ML estimates for possibly hypothetical materials:

With ML-r2SCAN, we obtain for the (101) surface of Pt3Cu (Cmmm) a specific surface energy of 1.76 J/m². With ML-r2SCAN, we obtain for the (110) surface of TiV4W3 (P-4m2) a specific surface energy of 2.85 J/m². With ML-r2SCAN, we obtain for the (001) surface of La2AgAu3Sn4 (P-4m2) a specific surface energy of 0.88 J/m². With ML-r2SCAN, we obtain for the (11-20) surface of Y4BeCoPtBr10 (P31m) a specific surface energy of 0.17 J/m². Calculations on the (001) surface of Mg2PBr (Immm, No. 71) with ML-r2SCAN yield a specific surface energy of 0.39 J/m². With ML-r2SCAN, we obtain for the (331) surface of La6Mg23N (Fm-3m, No. 225) a specific surface energy of 0.91 J/m². With ML-r2SCAN+rVV10, we obtain for the (011) surface of In2(O2)F6 (Fmmm, No. 69) a specific surface energy of 0.36 J/m². Calculations on the (210) surface of Ag6Cd5SnAs4 (I-4, No. 82) with ML-r2SCAN+rVV10 yield a specific surface energy of 0.73 J/m². Calculations on the (001) surface of TlCa2F7 (C2/m) with ML-r2SCAN+rVV10 yield a specific surface energy of 0.62 J/m². Calculations on the (0001) surface of Y9Mo10N20 (P-3m1, No. 164) with ML-r2SCAN yield a specific surface energy of 1.62 J/m². With ML-r2SCAN+rVV10, we obtain for the (013) surface of Fe5Al6 (Immm, No. 71) a specific surface energy of 2.13 J/m². With ML-r2SCAN, we obtain for the (110) surface of RbRhHfO4 (Imma) a specific surface energy of 1.00 J/m². With ML-r2SCAN+rVV10, we obtain for the (0001) surface of CoNb4Se8 (P6_3/mmc, No. 194) a specific surface energy of 0.55 J/m². With ML-r2SCAN, we obtain for the (111) surface of Mn2Co4PAs (P4/mmm, No. 123) a specific surface energy of 1.82 J/m². Calculations on the (111) surface of ScHfCN (P4/nmm, No. 129) with ML-r2SCAN yield a specific surface energy of 2.00 J/m². Calculations on the (210) surface of ZrPtGe (F-43m, No. 216) with ML-r2SCAN yield a specific surface energy of 2.02 J/m².